ML-r2SCAN+rVV10 predicts that Pt(001) on Sr2TiO4(001) (K2NiF4 structure) (remark: this method failed a lab check) has a work of separation W_sep of 1.45 J/m².
ML-r2SCAN gives melt-quenched amorphous Te0.64As0.28Ga0.08 (remark: a learned potential made the glass) an ε(0) of 25.9.
ML-r2SCAN predicts that Zn3Pd4As4 (Pm) has a predicted energy gap of 0.00 eV.
ML-r2SCAN predicts that a PdGa contact on AlN(10-10) has an interfacial energy of 2.13 J/m².
ML-r2SCAN gives NaAgBi2Pd2S6 (P2_12_12_1) an E_form of -0.52 eV atom⁻¹.
ML-r2SCAN+U and HSE06 gives Ti4Mn2CoNiO12 (P21/c) a high-frequency dielectric constant of 5.29.
ML-r2SCAN predicts that a crystalline Hf3Nb gate electrode on a-HfSiO4, interfacial oxygen 4.5 nm⁻² (remark: a learned potential made the glass; this method failed a lab check) has an EWF of 3.93 eV.
ML-r2SCAN gives amorphous Ta46Hf33Al21 oxide (remark: a learned potential made the glass) an ε(0) of 16.0.
ML-r2SCAN gives MnRhIr2 (P4/mmm) a shear modulus μ of 156 GPa.
ML-r2SCAN gives Hf2TaW3 (Cmcm) an ωp of 4.28 eV.
ML-r2SCAN gives the (111) facet of Na6Sn2(BO3)4(SO4) (Fd-3) a specific surface energy of 0.81 J/m².
ML-r2SCAN+rVV10 predicts that amorphous Zr60Ti21B19 oxide (remark: a learned potential made the glass) has a density of 4.69 g/cc.
ML-r2SCANh gives BaSnTeO6 (P312) (remark: without LO-TO splitting) a highest phonon wavenumber at q = 0 (without LO–TO splitting) of 686 cm-1.
ML-r2SCAN+U and HSE06 gives Ca2Ti2MnCo2O11 (I4_1cd) a high-frequency dielectric constant of 5.76.
ML-r2SCAN predicts that ordered Zr0.5Ti1.5Ni (C2/m) has an ωp of 2.19 eV.
ML-r2SCAN predicts that Au2Ba6Nb2B2O17 (P63/mmc) has a mh of 6.3 m0.
ML-r2SCAN gives crystalline CrNb on amorphous Al2O3 (remark: a learned potential made the glass; this method failed a lab check) an EWF of 3.89 eV.
ML-HSE06 + SOC gives AlAs0.75Sb0.25/Al0.25Ga0.75As on MgS(110) (remark: this method failed a lab check) a VBO (AlAs0.75Sb0.25 − Al0.25Ga0.75As) of 0.10 eV.
an ML model of a dielectric-dependent hybrid + SOC gives SrTiO3/PbSnO3 on Sr0.5Pb0.5TiO3(001) (remark: this method failed a lab check) a CBO (PbSnO3 − SrTiO3) of 0.07 eV.
ML-r2SCAN+rVV10 with HSE06 band edges predicts that the Cu(111)/ML SnSe contact (remark: this method failed a lab check) has a barrier height ΦBn of 0.71 eV.
ML-r2SCAN gives amorphous Se98Sb2 oxide (remark: a learned potential made the glass) an ε(0) of 9.9.
ML-HSE06 + SOC gives In0.5Ga0.5P/In0.25Al0.75As0.8125P0.1875 on GaAs(001) (remark: this method failed a lab check) a VBO (In0.5Ga0.5P − In0.25Al0.75As0.8125P0.1875) of -0.08 eV.
ML-r2SCAN+rVV10 predicts that BL CaIn2Se4 (remark: this method failed a lab check) has an ideal work of separation of 0.264 J/m².
ML-DD-RSH-CAM gives S-site N in changchengite (BiIrS) (remark: further charges may be stable) a (1+/0) donor level above the valence band of 0.37 eV.